A fitted model's guesses for materials that may not exist.

We ran ML-r2SCAN meta-GGA on a neutral Ca vacancy in CaSnSe2 [I41/amd] (Ca-rich) and found that its formation energy E_f is 4.52 eV.